Output of a DFT surrogate.

Within ML-r²SCAN, BaLa3Y6Ga3Co2 (Cmcm) is found to have a bulk modulus of 40.3 GPa.
Within ML-HSE06 + spin-orbit coupling, the GaSb₀.₅₆₂₅As₀.₄₃₇₅/Ga₀.₁₈₇₅In₀.₈₁₂₅As heterojunction (substrate: InP(110)) (remark: this method failed a lab check) is found to have an electron barrier from the first layer into the second of -0.58 eV.
Within ML-r²SCAN, cubic Ac₄C₉ (I-43d) is found to have an electronic permittivity of 9.4.
La2MgTe4 (Pnma) was studied in ML-r²SCAN, where its electronic permittivity by r2SCAN equals 6.69.
the monoclinic Li₅SbO₅ (1 0 0) surface (C2/m) (from the bulk band edges) was studied in ML-r²SCAN+U, where its ionization energy equals 5.53 eV.
the β-Al₀.₇₅In₀.₅Ga₀.₇₅O₃/β-Al₁.₂₅In₀.₅Ga₀.₂₅O₃ heterojunction (substrate: β-Ga₂O₃(001)) was studied in an ML model of a dielectric-dependent hybrid + spin-orbit coupling (remark: this method failed a lab check), where its electron barrier from the first layer into the second equals 0.40 eV.
single-layer PtSe₂ in contact with Al(111) was studied in ML-r²SCAN+rVV10, where its unrelaxed work of separation equals 0.68 J/m².
Within ML-r²SCAN with HSE06's shift, amorphous As13Se58Ta29 (remark: a learned potential made the glass; this method failed a lab check) is found to have a predicted Tauc gap of 1.86 eV.
orthorhombic ThMgN₂ (Pnma) was studied in ML-r²SCAN, where its shear modulus equals 71 GPa.
orthorhombic Ru₆InCu₅O₁₃ (Pmn2₁) was studied in ML-r²SCAN+U, where its formation energy equals -0.96 eV per atom.
Within ML-r²SCAN, the (Co_Ga + Ga_Co) defect complex in tetragonal CoGa₅Ti₄ (P4/m) (charge: 0) is found to have an energy to exchange two nearby atoms of 0.73 eV.
The Ru_Sc defect in rhombohedral ScAgO₂ (R-3m) was studied in ML-DD-RSH-CAM (remark: further charges may be stable), where its transition level above valence band (0/-1) equals 3.49 eV.
KAg4Br7 (Immm) was studied in ML-r²SCAN+rVV10, where its plasma frequency equals 2.34 eV.
Within ML-r²SCAN, Mn and C on each other's sites in Y2Mn4Zn3C3 (C2/c) (charge: 0) is found to have an energy to exchange two nearby atoms of 2.65 eV.
Within an ML model of a dielectric-dependent hybrid + spin-orbit coupling, the β-In₀.₅Al₁.₅O₃/β-Ga₀.₇₅Al₁.₂₅O₃ heterojunction (substrate: β-Al₀.₂₅In₀.₂₅Ga₁.₅O₃(001)) (remark: this method failed a lab check) is found to have a hole barrier from the first layer into the second of -0.08 eV.
Within ML-r²SCAN+rVV10, the CoSi₂(111)/KZnF₃(100) interface (remark: this method failed a lab check) is found to have a work of separation of 0.94 J/m².